Estimates, from a fitted model

Table. ML-estimated Debye temperature [kelvin].
Mn0.9ZnCo1.1Ir = 311
SnAlCsSe4 (space group P21/c) = 154
BiPtS (space group P213) = 203
TaInPt2 = 192
PtSrO3 = 356
CoH5C6PO3 = 315
Eu3CrSb5 = 177
Sc2SrO4 = 582
Mo5P2.2B0.8 = 486
Ho3Bi4Pt3 = 186
K0.2Na0.8InTe2 = 153
LaP12Co4 = 615
BaCrFeSb2 = 219
Ni2GaCr = 289
SnTl3 = 90.3
AlIn2Nb5 (space group I4/mcm) = 309
Rh2CoFe = 368
LuNi4Pd = 343
Fe0.9Co0.1Sb2S4 = 241
AlMnLa = 241
Mn3Te16Au4 = 174
NaHf2C = 254
LuOs2.94Ru0.06B2 = 341
Co5Ba3 = 144
Zr0.82Nb0.18 = 215
Sc0.4Zr0.6 = 281
Ta2.94V0.06Re7 = 278
Mo3.8Re1.2Si3 = 419
MnLuAs = 271
NiAs2Au = 234
Cu4TlTb = 274
ZnBiDy = 217